compound, symmetry, functional, result
cubic KMgF3 (100)/tetragonal InGaAs2 (001) [zincblende (100)] interface, -, ML-r2SCAN+rVV10, interface dipole Δ -0.6 eV
FrTl6PdI2Cl9, #5, ML-r2SCAN+rVV10 shifted to the HSE06 gap, direct absorption onset at α = 10 μm⁻¹ 2.7 eV
CuRhIn2, #123, ML-r2SCAN, volume per atom 16 Å³ per atom
NaEuAlH6, I41/amd, ML-r2SCAN, ΔE(VB1–VB2) 0.01 eV
Cu2BaGaTe2Se2, C2, ML-r2SCAN+rVV10 and r2SCAN, elastic stiffness C66 20 GPa
Na3AmBr6, Pmmn, ML-r2SCAN+rVV10 shifted to the HSE06 gap, direct optical absorption coefficient α at λ = 589 nm 0 per μm
Sr4CaSe5, I4/mmm, ML-HSE06, estimated smallest direct gap including spin–orbit coupling (SOC) 3.1 eV
Co3B7O13Br, #15, ML-r2SCAN+U shifted to the HSE06 gap, zero-frequency electronic birefringence Δn(0) 0.021